# Approximate values from a learned model (not calculations)

| formula | symmetry | functional | result |
|---|---|---|---|
| Ti2Pd2InAl | #187 | ML-r2SCAN | energy of formation including the spin-orbit interaction -0.57 eV atom⁻¹ |
| I4/mcm W5Si3(101) on Fm-3m CeO2(111) | - | ML-r2SCAN+rVV10 | minimum interfacial distance 1.85 angstrom |